These calculated values have been blurred a little, so none is exact

With approximate HSE06, we obtain for the complex formed by a F-on-O substitution and a Sc-on-Hf substitution in HZO (HfZrO4) (space group Pc) (ordered alloy) an E_bind for (F_O-Sc_Hf)^{2-} from F_O^{1-} + Sc_Hf^{1-} (> 0 is attractive) of -0.04 eV.
Calculations on N on S's site in 2H-WS2 (space group P63/mmc) with approximate HSE06 yield an acceptor level (0/1−) below E_c of 1.34 eV.